Estimates, from a fitted model

For each compound: ML-estimated Vickers hardness H_V [GPa]; ML-estimated shear modulus [gigapascals]; ML-estimated modulus of compression [gigapascals]; ML-estimated melting point [K]
DySc3(BO3)4 is 9.0 65 164 1812
Y5Si1.9Ge1.1 is 5.4 54 74 2106
Sc3Ni4Ge4 is 7.8 73 138 1661
CsRhO2 is 4.07 20.1 41.3 1392
Ti0.41Zr0.59B2 is 23.2 244 238 3375
MnCdGe is 3.03 37.9 63 979
Sr3MgTa2O9 (P-3m1) is 11.7 89 147 2324
Ta4VCo6B2C5 is 14.9 135 276 2006